Estimates from a network trained on simulations:

Calculations on TiY$_2$Ge$_2$ (P4/mbm) with ML-r2SCAN yield a modulus of elasticity in shear of 65 GPa.